Estimates, from a fitted model

ML-estimated thermal conductivity [W/(m K)]:
KGaSnS4: 1.36
LiAlSi3O8: 3.04
Hg0.62Mn0.38Te: 0.69
BaO4Yb2 (space group Pnma): 2.68
ZrZn12: 35.3
Hg3B2Se6: 0.86
CrZnO2 (space group R3m): 5.6
Li3Co5Au3C8: 16.3